Compound	Symmetry	Case	Functional	Remark	Result
Tl2Ca3I8	P-1	-	ML-r2SCAN+rVV10	-	effective mass of electrons 0.99 mₑ
orthorhombic GaVSc	Pnma, no. 62	neutral Sc vacancy, Sc-rich limit	ML-r2SCAN meta-GGA	-	E<sub>f</sub> 3.01 eV
Sc<sub>3</sub>In/AlGaAs<sub>2</sub> (001) contact	-	-	ML-r2SCAN with HSE06 band edges	this method failed a lab check	φ<sub>Bn</sub> 0.53 eV
rhombohedral ScSiSe<sub>3</sub>	R-3, no. 148	(0001) facet	ML-r2SCAN+rVV10	-	ionization potential (IP) 6.40 eV
monoclinic Bi<sub>8</sub>Ge<sub>7</sub>RuO<sub>32</sub>	C2, no. 5	-	ML-r2SCAN meta-GGA	-	compression modulus 137 GPa
Cl dissolved in Co (hcp) at 550 K	-	-	ML-r2SCAN meta-GGA	-	free energy of solute segregation to grain boundaries -1.12 eV
orthorhombic CdAsP	Pna2<sub>1</sub>, no. 33	-	ML-r2SCANh	-	static relative permittivity 11.1
tetragonal Ga<sub>2</sub>CuLiTe<sub>4</sub>	I-4, no. 82	neutral Te vacancy, Te-rich limit	ML-r2SCAN+rVV10	-	E<sub>f</sub> 2.61 eV
Cu alloyed with Fe (T = 600 K)	-	-	ML-r2SCAN meta-GGA	-	free energy of solute segregation to grain boundaries -0.15 eV
(Lu,P)O<sub>x</sub>-inserted amorphous SiO<sub>2</sub>/HfO<sub>2</sub> (inserted cations: 50% Lu, 50% P)	-	-	ML-r2SCAN meta-GGA	a learned potential made the glass; this method failed a lab check; the HfO2 is largely crystalline	threshold voltage shift -0.267 V
monoclinic Mg<sub>2</sub>SiAg<sub>2</sub>PtO<sub>2</sub>F<sub>10</sub>	P2<sub>1</sub>, no. 4	-	ML-HSE06 hybrid DFT	-	estimated bandgap 3.09 eV
Ag2CdCoF6	R-3m	-	ML-HSE06 hybrid DFT	-	estimated bandgap 2.53 eV
cubic SmK<sub>3</sub>Sb<sub>2</sub>	Ia-3, no. 206	-	an ML model of an optimally tuned hybrid with spin-orbit coupling	4f levels left out	estimated bandgap 2.21 eV
rhombohedral NaHoS<sub>2</sub> (0001)/tetragonal SnO<sub>2</sub> (100) interface, lattice match 2	-	-	ML-r2SCAN+rVV10 with HSE06 band edges	4f levels left out	valence-band edge of the film above that of the substrate 3.21 eV
monoclinic ErGaCa<sub>3</sub>O<sub>7</sub>	Cm, no. 8	-	ML-r2SCAN meta-GGA	-	E<sub>f</sub> -2.86 eV atom⁻¹
I41/a BaMoO4(001) on Pmc21 AlInN2(100) [wurtzite (11-20)]	-	-	ML-r2SCAN+rVV10 with HSE06 band edges	-	valence-band edge of the film above that of the substrate -2.53 eV
1L BiOI contacted by WSi<sub>2</sub> (110)	-	-	ML-r2SCAN+rVV10 with HSE06 band edges	this method failed a lab check	φ<sub>Bn</sub> -0.58 eV
HfTi7Si8O28	C2	-	ML-r2SCAN+U	-	E<sub>f</sub> -3.18 eV atom⁻¹
amorphous In60B32Ni8 oxide	-	-	ML-r2SCAN meta-GGA	a learned potential made the glass	static k value 12.5
Hf<sub>5</sub>Ge<sub>3</sub>/AlN (0001) contact	-	-	ML-r2SCAN with HSE06 band edges	this method failed a lab check	φ<sub>Bn</sub> 1.94 eV
amorphous Si74Mg26 oxynitride with 27% N	-	-	an ML model of a learned potential	-	mass density ρ<sub>m</sub> 2.63 g/cm^3
CrCu3Si8P12	P1	P on Cu's site, in the growth that favours it most	ML-r2SCAN+rVV10 with HSE06 band edges	further charges may be stable	defect formation energy at mid-gap 1.64 eV
orthorhombic LiSr<sub>2</sub>AlC<sub>4</sub>N<sub>8</sub>	Pban, no. 50	-	ML-r2SCANh	-	static relative permittivity 9.9
tetragonal Bi<sub>6</sub>SrBa<sub>2</sub>Rb<sub>3</sub>O<sub>18</sub>	I-42m, no. 121	-	ML-r2SCAN meta-GGA	-	E<sub>f</sub> -1.68 eV atom⁻¹
BaSr2Ge2O7	I4/mmm	-	ML-r2SCAN meta-GGA	-	r2SCAN electronic dielectric constant 4.01
ZrTiFe14Ge2	Ccce	-	ML-r2SCAN meta-GGA	-	compression modulus 149 GPa
MgSe<sub>0.0625</sub>Te<sub>0.9375</sub>/In<sub>0.875</sub>Al<sub>0.125</sub>Sb heterojunction, (001) orientation, at the in-plane lattice constant of InSb	-	-	ML-HSE06 with spin–orbit coupling	this method failed a lab check	conduction-band edge of the second layer above that of the first layer -1.13 eV
tetragonal CuPt<sub>9</sub>Sc<sub>2</sub>	P4/mmm, no. 123	-	ML-r2SCAN meta-GGA	-	shear modulus 87 GPa
cubic V<sub>3</sub>Sb (100)/rhombohedral As (0001)	-	-	ML-r2SCAN+rVV10	this method failed a lab check	work of separation 2.34 J m-2
Al alloyed with Ba (T = 550 K)	-	-	ML-r2SCAN meta-GGA	-	free energy of solute segregation to grain boundaries -2.25 eV
rhombohedral strontium cyanamide	R-3m, no. 166	substitutional Si impurity at the N site	ML-HSE06 hybrid DFT	further charges may be stable	transition level ε(0/1-) measured from the VBM 2.61 eV
SnIr2O6	P-31m	-	ML-r2SCAN+rVV10	-	estimated bandgap 0.00 eV